Surrogate-model predictions

trigonal Ta2C (0001) on an orthorhombic CaTiO3 (100) substrate by surrogate r2SCAN+rVV10 (remark: this method failed a lab check: work of separation) → interfacial work of separation 2.6 J m-2
cubic LuRh2 (100) on a cubic Xe (111) substrate by surrogate r2SCAN+rVV10 (remark: this method failed a lab check: work of separation) → interfacial work of separation 0.3 J m-2
Im-3m Nb(100) on Fddd RuAl2(001) by surrogate r2SCAN+rVV10 (remark: this method failed a lab check: work of separation) → interfacial work of separation 3.4 J m-2
I4/mcm Ta2Ni(110) on Pm-3m Ni3Si(100) by surrogate r2SCAN+rVV10 → interfacial work of separation 5.7 J m-2
tetragonal BaHI (001) on a tetragonal Y2Ge2O7 (001) substrate by surrogate r2SCAN+rVV10 → interfacial work of separation 0.6 J m-2
perovskite YScO3 (100) on a tetragonal InGaSb2 (100) [zincblende (110)] substrate by surrogate r2SCAN+rVV10 → interfacial work of separation 0.6 J m-2
cubic Laves phase YNi2 (110) on a tetragonal ZrO2 (100) substrate by surrogate r2SCAN+rVV10 (remark: this method failed a lab check: work of separation) → interfacial work of separation 2.4 J m-2
cubic MgPd (110) on a hexagonal PdTe (10-11) substrate by surrogate r2SCAN+rVV10 → interfacial work of separation 1.7 J m-2
Fd-3m TiW(110) [bcc (110)] on I-4 Ti3Ge(110) by surrogate r2SCAN+rVV10 → interfacial work of separation 3.8 J m-2
tetragonal BaTiO3 (110) on a tetragonal CdSiAs2 (110) substrate by surrogate r2SCAN+rVV10 → interfacial work of separation 1.3 J m-2
cubic SrHg (110) on a cubic ScAl3 (111) substrate by surrogate r2SCAN+rVV10 → interfacial work of separation 1.6 J m-2
trigonal MgAl2C2 (0001) on a rhombohedral Ba3Nb2O8 (0001) substrate by surrogate r2SCAN+rVV10 → interfacial work of separation 0.6 J m-2
cubic ZrIr3 (111) on an orthorhombic CrSBr (001) substrate by surrogate r2SCAN+rVV10 (remark: this method failed a lab check: work of separation) → interfacial work of separation 0.6 J m-2
Pm-3m TmIn3(110) on Fd-3m ZnAl2O4(110) by surrogate r2SCAN+rVV10 (remark: this method failed a lab check: work of separation) → interfacial work of separation 1.7 J m-2
R-3m Y2C(0001) on Pbcn Mo2C(010) by surrogate r2SCAN+rVV10 → interfacial work of separation 3.1 J m-2
cubic YSe (100) on an orthorhombic Ru4Si3 (001) substrate by surrogate r2SCAN+rVV10 → interfacial work of separation 2.4 J m-2
tetragonal CuAl2 (110) on an orthorhombic Si2N2O (010) substrate by surrogate r2SCAN+rVV10 (remark: this method failed a lab check: work of separation) → interfacial work of separation 2.4 J m-2
cubic BAs (100) on a cubic Ag2O (100) substrate by surrogate r2SCAN+rVV10 → interfacial work of separation 2.5 J m-2
cubic YMg (111) on a layered antiperovskite Na4OI2 (001) substrate by surrogate r2SCAN+rVV10 (remark: this method failed a lab check: work of separation) → interfacial work of separation 0.4 J m-2
tetragonal TiAl3 (112) on a half-Heusler LiZnN (110) substrate by surrogate r2SCAN+rVV10 (remark: this method failed a lab check: work of separation) → interfacial work of separation 2.3 J m-2
cubic NiAl (110) on a tetragonal Co2B (101) substrate by surrogate r2SCAN+rVV10 → interfacial work of separation 4.1 J m-2
tetragonal Cr5B3 (001) on a palmierite-type Sr3V2O8 (01-12) substrate by surrogate r2SCAN+rVV10 (remark: this method failed a lab check: work of separation) → interfacial work of separation 1.6 J m-2
Fm-3m LaSe(100) on Cmcm Pd3Te2(010) by surrogate r2SCAN+rVV10 → interfacial work of separation 1.7 J m-2
P63/mmc Ti2InN(0001) on I4/mcm Ni2B(110) by surrogate r2SCAN+rVV10 → interfacial work of separation 5 J m-2